Compound  Symmetry  Case  Functional  Remark  Result
Y2IrAgAl4  Amm2, no. 38  Ir/Ag site exchange, charge: 0  ML-r²SCAN  -  antisite pair formation energy (nearby sites) 0.41 eV
SrAl9ZrO15(BO3)  P63/m  neutral B vacancy, B-rich  ML-r²SCAN  -  formation enthalpy 10.34 eV
IrSbS  P213  (100) surface, from the bulk band edges  ML-r²SCAN  -  E_vac − E_VBM 5.61 eV
Mn3AuMg2  P4/mmm, no. 123  -  ML-r²SCAN  -  plasma frequency ω_p 4.22 eV
RbK2TbV2O8  P-3m1, no. 164  -  ML-r²SCAN  -  effective mass of holes 3.9 mₑ
SrY2Sn9  P4/mmm, no. 123  (001) surface plane  ML-r²SCAN  -  specific surface energy 0.52 J/m²
CrCu48Sn15  Fmm2  -  ML-r²SCAN  -  formation energy from the elements 0.05 eV atom⁻¹
CaPt(HoO3)2  R-3  -  ML-r²SCAN  without LO-TO splitting  highest Γ-point phonon frequency 649 cm-1
TlSrBiWO6  R3  -  ML-r²SCAN  -  estimated energy gap 2.54 eV
film of RbCl(110) (Fm-3m) on 4H SiC(0001)B, fit 2  -  -  ML-r²SCAN+rVV10 with HSE06 band edges  -  valence band lineup (RbCl measured from SiC) -3.17 eV
cinnabar-type HgO  -  -  ML-r²SCAN  -  formation energy from the elements -0.40 eV atom⁻¹
CaGeO3  P21/c, no. 14  (100) surface plane, from the bulk band edges  ML-r²SCAN  -  E_vac − E_VBM 7.14 eV
KBaNpO4  I4mm, no. 107  -  ML-r²SCANh  -  estimated energy gap 2.11 eV
Zr2Ni3P3  Pnma, no. 62  (001) surface plane  ML-r²SCAN  -  work function φ 4.41 eV
Be3Al2Hf6O18  P6/mcc  at 300 K  ML-r²SCAN  -  lattice thermal conductivity κ_l in the absence of isotopic disorder 8.8 W/m·K
Sr2ZrF8  I-42m, no. 121  -  ML-r²SCAN  -  effective mass of holes 10.8 mₑ
NbRh3 on AlN(000-1)  -  -  ML-r²SCAN  -  specific interfacial energy 2.30 J/m²
LaScO3/SrHfO3 heterojunction, pseudomorphic on SrZr0.5Hf0.5O3(001)  -  -  an ML model of a dielectric-dependent hybrid+SOC  this method failed a lab check  valence band lineup (LaScO3 measured from SrHfO3) 0.54 eV
Sr0.5Pb0.5TiO3/CaSnO3 heterojunction, pseudomorphic on AgNbO3(001)  -  -  an ML model of a dielectric-dependent hybrid+SOC  this method failed a lab check  valence band lineup (Sr0.5Pb0.5TiO3 measured from CaSnO3) 1.87 eV
BaMo on amorphous ZrO2  -  -  ML-r²SCAN  a learned potential made the glass; this method failed a lab check  effective gate work function φ_m,eff 3.56 eV
amorphous B56Si28K16 oxynitride with 32% N  -  -  ML-r²SCAN  a learned potential made the glass  static relative permittivity ε_r 5.26
AgAlPo2  I-42d  interstitial Po  ML-r²SCAN+rVV10 with HSE06 band edges  further charges may be stable  (0/1+) charge transition level above the VBM 0.25 eV
Pm-3m HoHg(110) on Ama2 Sr2GeSe4(010)  -  -  ML-r²SCAN+rVV10 with HSE06 band edges  this method failed a lab check; 4f levels left out  Schottky barrier height for electrons 0.32 eV
Zn2Ge3O8  Cc, no. 9  -  ML-r²SCAN  -  CBM effective mass 0.28 mₑ